1. trigonal SrAlSiH [P3m1, No. 156], H vacancy: ML-HSE06 (remark: further charges may be stable) transition level ε(−1/0) measured from the VBM 1.1 eV
2. 1:2 ordered perovskite barium magnesium niobium oxide, W-on-Nb substitution: ML-r2SCAN with HSE06 band edges (remark: further charges may be stable) transition level ε(−1/0) measured from the VBM 4.1 eV